zirconyl nitrate (Pbcn), (100) surface plane by ML-r²SCAN → ionization energy 8.5 eV
C$_{10}$H$_{18}$O$_7$ (P2$_1$) by ML-r²SCAN+rVV10 → hole effective mass m$_h$* 13 m0
amorphous Hf51Al38Si11 oxide by ML-r²SCAN+rVV10 (remark: a learned potential made the glass) → Young's modulus E 143 GPa
VCu$_6$Ba$_5$ (Cmmm) by ML-r²SCAN → plasma frequency ω$_p$ 2.2 eV
Ge$_{0.5625}$Si$_{0.4375}$–Ge$_{0.125}$Si$_{0.875}$ heterointerface, (110) orientation, at the in-plane lattice constant of GaAs by ML-HSE06 + spin-orbit coupling (remark: this method failed a lab check) → CBO (second layer relative to the first layer) -0.3 eV
YF$_3$(101) [Pnma]/Ta$_2$O$_5$(111) [C2/c] heterojunction by ML-r²SCAN+rVV10 with HSE06 band edges → VBO (film relative to the substrate) -2.9 eV
Ni$_5$Pt$_6$Zn (Immm), neutral Zn-site vacancy, Zn-rich conditions by ML-r²SCAN → formation energy E$_f$ 2.1 eV
KCaRhCl6 (P-31c) by ML-HSE06, on the structure from r²SCAN+rVV10 → ion-clamped dielectric constant from the HSE06 hybrid functional 2.9
NbCr$_2$ on an InGaAs$_2$(001) substrate by ML-r²SCAN → γ$_{int}$ 0.6 J/m^2
GaTe monolayer supported on Zn(0001) by ML-r²SCAN+rVV10 with HSE06 band edges (remark: this method failed a lab check) → n-SBH 0.6 eV
zinc diselenite (Pbcn), F atom occupying an O lattice site by ML-r²SCAN with HSE06 band edges (remark: further charges may be stable) → acceptor ionization energy (0/-) 2.6 eV
ScPtAu$_2$ (P4/mmm), (001) surface plane by ML-r²SCAN → work function 4.7 eV